# Learned estimates of DFT results for known or invented materials (not first-principles results)

Task: estimate the ML-r2SCAN shifted to the HSE06 gap result for Na2ZnH4 in Pnma, No. 62.
Answer: direct optical absorption onset E_onset at 10 μm⁻¹ 5.73 eV

Task: estimate the ML-r2SCAN+U shifted to the HSE06 gap result for Co10Ge3O16 in R-3m, No. 166.
Answer: direct optical absorption onset E_onset at 10 μm⁻¹ 4.66 eV

Q: What does ML-r2SCAN+rVV10 shifted to the HSE06 gap give for Ba4N2IBr in R-3m, No. 166?
A: The direct optical absorption onset E_onset at 10 μm⁻¹ is 3.11 eV.

Task: estimate the ML-r2SCAN shifted to the HSE06 gap result for TlCuGaSe3 in P21/c.
Answer: direct optical absorption onset E_onset at 10 μm⁻¹ 1.62 eV

Task: estimate the ML-r2SCAN shifted to the HSE06 gap result for Rb3MnSO8 in R3m.
Answer: direct optical absorption onset E_onset at 10 μm⁻¹ 3.69 eV

Q: What does ML-r2SCAN+rVV10 shifted to the HSE06 gap give for CsTlBr3 in P-1, No. 2?
A: The direct optical absorption onset E_onset at 10 μm⁻¹ is 2.29 eV.

Task: estimate the ML-r2SCAN+rVV10 shifted to the HSE06 gap result for C15H12N4S in P-1, No. 2.
Answer: direct optical absorption onset E_onset at 10 μm⁻¹ 3.33 eV

Task: estimate the ML-r2SCAN shifted to the HSE06 gap + spin-orbit coupling result for K5TlF6 in C2/m.
Answer: direct optical absorption onset E_onset at 10 μm⁻¹ 5.72 eV

Q: What does ML-r2SCAN+rVV10 shifted to the HSE06 gap give for FrCsY2Mn2Br12 in Pc?
A: The direct optical absorption onset E_onset at 10 μm⁻¹ is 5.33 eV.

Task: estimate the ML-r2SCAN+rVV10 shifted to the HSE06 gap result for P28H34N4 in P-1, No. 2.
Answer: direct optical absorption onset E_onset at 10 μm⁻¹ 3.13 eV

Task: estimate the ML-r2SCAN+rVV10 shifted to the HSE06 gap result for C4H16B5NO11 in P1, No. 1.
Answer: direct optical absorption onset E_onset at 10 μm⁻¹ 9.00 eV

Q: What does ML-r2SCAN+rVV10 shifted to the HSE06 gap give for C9H10ClNO3Se in P-1, No. 2?
A: The direct optical absorption onset E_onset at 10 μm⁻¹ is 4.35 eV.

Task: estimate the ML-r2SCAN shifted to the HSE06 gap + spin-orbit coupling result for Na2Pb3ZrTe6 in C2/m, No. 12.
Answer: direct optical absorption onset E_onset at 10 μm⁻¹ 1.39 eV

Task: estimate the ML-r2SCAN shifted to the HSE06 gap result for BeGe4TeOs3 in P21/c, No. 14.
Answer: direct optical absorption onset E_onset at 10 μm⁻¹ 1.79 eV

Q: What does ML-r2SCAN shifted to the HSE06 gap give for ordered Cs0.4Rb0.6F2 in P21/c, No. 14?
A: The direct optical absorption onset E_onset at 10 μm⁻¹ is 3.89 eV.

Q: What does ML-r2SCAN shifted to the HSE06 gap give for Fr2NaRh3F12 in R-3m, No. 166?
A: The direct optical absorption onset E_onset at 10 μm⁻¹ is 3.75 eV.